At the ML-r2SCAN level, a (101̄4)-oriented surface of rhombohedral NdZnPO (R3̄m) (from the bulk band edges) (remark: 4f levels left out) shows an ionisation energy of 4.2 eV.

At the ML-HSE06 level, a (0 1 0)-oriented surface of monoclinic nickel thiogallate (NiGa₂S₄) (C2) (from the bulk band edges) shows an ionisation energy of 6.7 eV.